amorphous As76La22Ta2 oxide was studied in ML-r²SCAN (remark: a learned potential made the glass), where its ΔEf equals -2.24 eV atom⁻¹. melt-quenched amorphous Ti0.53Si0.39Sc0.08O1.284N0.451 was studied in ML-r²SCAN (remark: a learned potential made the glass), where its ΔEf equals -2.45 eV atom⁻¹. amorphous Al65Si20La15 oxide was studied in ML-r²SCAN (remark: a learned potential made the glass), where its ΔEf equals -3.20 eV atom⁻¹. Within ML-r2SCAN+D3, melt-quenched amorphous As13Te87 (remark: a learned potential made the glass) is found to have a ΔEf of 0.12 eV atom⁻¹. melt-quenched amorphous 36.4Al2O3–21.5Y2O3–34.7SiO2–7.4Ta2O5 (mol%) was studied in ML-r²SCAN (remark: a learned potential made the glass), where its ΔEf equals -3.25 eV atom⁻¹. melt-quenched amorphous Si0.7Al0.19La0.11O1.278N0.382 was studied in ML-r²SCAN (remark: a learned potential made the glass), where its ΔEf equals -2.56 eV atom⁻¹. Within ML-r²SCAN, melt-quenched amorphous Si0.47Al0.46Sr0.07O1.504N0.131 (remark: a learned potential made the glass) is found to have a ΔEf of -2.87 eV atom⁻¹. melt-quenched amorphous 61.3La2O3–38.7TeO2 (mol%) was studied in ML-r²SCAN (remark: a learned potential made the glass), where its ΔEf equals -2.89 eV atom⁻¹. melt-quenched amorphous As33Si2Se65 was studied in ML-r2SCAN+D3 (remark: a learned potential made the glass), where its ΔEf equals -0.04 eV atom⁻¹. Within ML-r²SCAN, melt-quenched amorphous Si0.81La0.11Ta0.08O1.395N0.393 (remark: a learned potential made the glass) is found to have a ΔEf of -2.52 eV atom⁻¹. melt-quenched amorphous 33.3La2O3–58.2SiO2–8.5Al2O3 (mol%) was studied in ML-r²SCAN (remark: a learned potential made the glass), where its ΔEf equals -3.38 eV atom⁻¹. Within ML-r²SCAN, melt-quenched amorphous Al0.8Si0.15Ti0.05O0.938N0.441 (remark: a learned potential made the glass) is found to have a ΔEf of -2.44 eV atom⁻¹. Within ML-r2SCAN+D3, melt-quenched amorphous As44Te56 (remark: a learned potential made the glass) is found to have a ΔEf of 0.12 eV atom⁻¹. Within ML-r²SCAN, melt-quenched amorphous Ga0.9La0.1O1.11N0.26 (remark: a learned potential made the glass) is found to have a ΔEf of -2.08 eV atom⁻¹. Within ML-r²SCAN, amorphous Al56Si44 oxynitride with 12% N (remark: a learned potential made the glass) is found to have a ΔEf of -2.76 eV atom⁻¹. amorphous As oxynitride with 29% N was studied in ML-r²SCAN (remark: a learned potential made the glass), where its ΔEf equals -1.31 eV atom⁻¹. amorphous Sb7As7Te78S8 was studied in ML-r2SCAN+D3 (remark: a learned potential made the glass), where its ΔEf equals 0.08 eV atom⁻¹. melt-quenched amorphous Ta0.39Al0.32Si0.23Y0.06O1.066N0.626 was studied in ML-r²SCAN (remark: a learned potential made the glass), where its ΔEf equals -2.27 eV atom⁻¹. Within ML-r²SCAN, amorphous Al53La47 oxide (remark: a learned potential made the glass) is found to have a ΔEf of -3.39 eV atom⁻¹. melt-quenched amorphous Si0.62Ta0.38O1.818N0.248 was studied in ML-r²SCAN (remark: a learned potential made the glass), where its ΔEf equals -2.65 eV atom⁻¹. Within ML-r²SCAN, melt-quenched amorphous Si0.51Al0.49O1.009N0.497 (remark: a learned potential made the glass) is found to have a ΔEf of -2.32 eV atom⁻¹. Within ML-r2SCAN+D3, melt-quenched amorphous As12Si9S64Te15 (remark: a learned potential made the glass) is found to have a ΔEf of -0.14 eV atom⁻¹. melt-quenched amorphous 77Al2O3–16Y2O3–7Ta2O5 (mol%) was studied in ML-r²SCAN (remark: a learned potential made the glass), where its ΔEf equals -3.22 eV atom⁻¹. melt-quenched amorphous Ta0.5Al0.5O1.042N0.639 was studied in ML-r²SCAN (remark: a learned potential made the glass), where its ΔEf equals -2.22 eV atom⁻¹. melt-quenched amorphous La0.49Si0.38Sc0.13O1.029N0.441 was studied in ML-r²SCAN (remark: a learned potential made the glass), where its ΔEf equals -2.81 eV atom⁻¹. Within ML-r2SCAN+D3, melt-quenched amorphous As50Ge18Te32 (remark: a learned potential made the glass) is found to have a ΔEf of 0.10 eV atom⁻¹. melt-quenched amorphous Ga0.77Ti0.14Sr0.09O0.999N0.351 was studied in ML-r²SCAN (remark: a learned potential made the glass), where its ΔEf equals -2.00 eV atom⁻¹. amorphous Ge23Al12Se43Te22 was studied in ML-r2SCAN+D3 (remark: a learned potential made the glass), where its ΔEf equals -0.26 eV atom⁻¹. Within ML-r2SCAN+D3, melt-quenched amorphous As20Sb43Ge14Se23 (remark: a learned potential made the glass) is found to have a ΔEf of -0.01 eV atom⁻¹. Within ML-r²SCAN, amorphous As79La21 oxynitride with 26% N (remark: a learned potential made the glass) is found to have a ΔEf of -1.81 eV atom⁻¹. melt-quenched amorphous 33.1Sc2O3–56.1SiO2–10.8Y2O3 (mol%) was studied in ML-r²SCAN (remark: a learned potential made the glass), where its ΔEf equals -3.39 eV atom⁻¹. Within ML-r²SCAN, melt-quenched amorphous Si0.65Ta0.35O1.664N0.341 (remark: a learned potential made the glass) is found to have a ΔEf of -2.53 eV atom⁻¹.